Approximate values from a learned model for real and hypothetical materials (not first-principles results)

[ML-r²SCAN+D4] Pt6Te8S3 (space group P3m1): estimated band-gap energy = 0.00 eV
[ML-r²SCAN+rVV10] CH3Br (space group Pnma): estimated band-gap energy = 5.00 eV